Rough figures, taken from calculations and perturbed at random

Calculations on one C atom in place of a host O atom with C on the O sublattice as its nearest neighbour in α-Al2O3 with approximate HSE06 (remark: C_O–C_O(+4) may not be converged; the host may rearrange around C_O–C_O(+4); a level of C_O–C_O may be missing) yield a binding energy of the pair in charge state +4 of 3.17 eV.

With approximate HSE06, we obtain for Hf hopping via vacancies in GaP (space group F-43m) (zinc-blende, on Ga's site, paired with a vacancy of Ga, charge -2) an activation energy for migration (in all three dimensions) of 2.06 eV.

With approximate HSE06, we obtain for the nearest-neighbour configuration of the Zr_Si substitutional defect and a single F interstitial in α-quartz SiO2 (remark: Zr_Si–F_i can rearrange into a lower defect; F_i can rearrange into a lower defect) a binding energy with pair and constituents neutral of 0.68 eV.

With approximate HSE06, we obtain for Al on the Si site paired with Si at a N site in β-Si3N4 (space group P63/m) a +2/0 level, VBM-referenced of 1.95 eV.

With approximate HSE06, we obtain for substitutional B on the Ga sublattice paired with substitutional Ga on the As sublattice in zinc-blende GaAs (space group F-43m) (remark: B_Ga–Ga_As can rearrange into a lower defect) a +1/0 ionization level above the VBM of -0.29 eV.

Calculations on interstitial Co atoms carrying total charge +1 in BAs (zinc-blende, unpaired electrons: 2) with approximate HSE06 yield a diffusion barrier (in all three dimensions) of 1.96 eV.

Calculations on the Hf_La-V_O pair in hexagonal La2O3 with approximate HSE06 yield a thermodynamic +1/-2 level above the valence band of 4.79 eV.

With approximate HSE06, we obtain for one Li atom in place of a host Al atom immediately neighbouring Ga on the Al sublattice in wurtzite AlN (space group P63mc) a -1/-2 thermodynamic level below the CBM of 3.93 eV.

With approximate HSE06, we obtain for B on Ga's site next to a vacancy of N in wurtzite GaN a binding energy in the neutral charge state of 0.64 eV.

Calculations on the F_S-H_i pair in bulk 2H-MoS2 with approximate HSE06 yield a 0/-1 ionization level above the VBM of 1.86 eV.

Calculations on a complex of a germanium vacancy and a H_i interstitial in quartz-type GeO2 with approximate HSE06 (remark: v_Ge–H_i(-3) may not be converged; v_Ge–H_i can rearrange into a lower defect) yield a -1/-3 level, VBM-referenced of 3.75 eV.

Calculations on the 1NN complex of Li at a site normally held by Zn with substitutional In on the Zn site in zinc-blende ZnSe (space group F-43m) with approximate HSE06 yield a pair binding energy for a Fermi level at mid-gap of 0.34 eV.

With approximate HSE06, we obtain for Mg on Hf's site next to a vacancy of O in Hf0.5Zr0.5O2 in hafnia's polar orthorhombic form, with Hf and Zr in alternate (001) planes (remark: the host may rearrange around Mg_Hf–v_O(+2); a lower state of Mg_Hf–v_O(+2) may be missing) a thermodynamic charge transition level (+2/0) from the valence band of 0.71 eV.

With approximate r2SCAN, we obtain for the +1 state of the interstitial Al atom in bulk 2H-WS2 (remark: r2SCAN's barrier changed by -0.12 eV from the smaller supercell to the larger, so it may not be converged in the cell's size) a migration barrier (within the (0 0 1) plane) of 1.75 eV.

Calculations on a nearest-neighbor pair of Sn replacing an In atom and N on the O site in crystalline InGaZnO4, with Ga and Zn ordered in rows with approximate HSE06 yield a binding energy for all-neutral constituents of 1.06 eV.

With approximate HSE06, we obtain for the Sn_In-H_i pair in zinc-blende InP a neutral-state association energy of 1.14 eV.

With approximate HSE06, we obtain for Zr at a site normally held by Ga immediately neighbouring Sn occupying one Ga site in β-Ga2O3 a complex binding energy for total charge +2 of -0.45 eV.

Calculations on a single O interstitial with P at a site normally held by Si as its nearest neighbour in diamond cubic Si (space group Fd-3m) with approximate HSE06 yield a binding energy (positive if they attract) (Fermi level at the valence band's top) of 0.07 eV.

Calculations on Al at a site normally held by In and a single Mg atom replacing In side by side in bixbyite In2O3 (space group Ia-3) with approximate HSE06 yield a binding energy of the pair in charge state 0 of 0.28 eV.

Calculations on the Ti_Zr-F_i complex in monoclinic ZrO2 with approximate HSE06 (remark: Ti_Zr–F_i(+1) can rearrange into a lower defect; Ti_Zr–F_i(+1) is lower with its parts further apart; the host may rearrange around Ti_Zr–F_i(+1); a lower state of Ti_Zr–F_i(+1) may be missing; the host may rearrange around Ti_Zr–F_i(0); Ti_Zr–F_i can rearrange into a lower defect) yield a transition level above valence band (+1/0) of 0.68 eV.

Calculations on Ca on Hf's site next to Lu on Hf's site in monoclinic HfO2 (space group P21/c) with approximate HSE06 (remark: the host may rearrange around Ca_Hf–Lu_Hf(-1)) yield a -1/-3 level, VBM-referenced of 1.6 eV.

Calculations on a nearest-neighbor pair of a Ga_Sb substitution and substitutional gallium on the antimony sublattice in GaSb-I with approximate HSE06 yield a binding energy for E_F pinned at the conduction band's bottom of -0.6 eV.

With approximate HSE06, we obtain for a complex of a Ge_Y substitution and a vacancy on the Y site in bixbyite Y2O3 (remark: Ge_Y–v_Y(+2) can rearrange into a lower defect; the host may rearrange around Ge_Y–v_Y(+2); a lower state of Ge_Y–v_Y(+2) may be missing; the host may rearrange around Ge_Y–v_Y(+1)) a ε(+2/+1) − E_V of 0.79 eV.

Calculations on B on Si's site next to Ti on Hf's site in hafnon (HfSiO4) with approximate HSE06 yield a binding energy for B_Si(-1) + Ti_Hf(-2) → B_Si–Ti_Hf(-3) of 0.03 eV.

With approximate r2SCAN, we obtain for He migration by the interstitial mechanism in SnO2 (space group P42/mnm) (rutile, charge 0) a migration barrier (along [0 0 1]) of 0.49 eV.

With approximate HSE06, we obtain for silicon substituting for gallium beside silicon substituting for gallium in In0.5Ga0.5As, with In and Ga in alternate (001) planes (the real alloy is mostly random) (remark: Si_Ga–Si_Ga(+2) can rearrange into a lower defect) a binding energy with the Fermi level at the conduction band's bottom of -0.48 eV.

Calculations on a complex of P replacing a Si atom and P in place of one Si atom in 3C-SiC with approximate HSE06 yield a binding energy of the neutral pair of 0.15 eV.

With approximate r2SCAN, we obtain for mobile interstitial Sn with charge +2 in BN (space group P63/mmc) (hexagonal) a migration enthalpy (within the (0 0 1) plane) of 0.79 eV.

With approximate HSE06, we obtain for an antimony atom occupying a silicon site beside substitutional phosphorus on the germanium sublattice in zinc-blende SiGe (an ordered alloy) a transition level for +1/0 relative to the VBM of 0.28 eV.

Calculations on Cr(Cu) diffusing via V(Cu) in Cu (fcc) with approximate r2SCAN yield a migration energy (in all three dimensions) of 0.86 eV.

Calculations on Na atom at an interstitial site [+1] in Sc2O3 (space group Ia-3) (bixbyite) with approximate HSE06 yield a diffusion barrier (in all three dimensions) of 1.36 eV.

With approximate r2SCAN, we obtain for F(i) in the -1 charge state in ZnTe (zinc-blende) a migration energy (in all three dimensions) of 1.31 eV.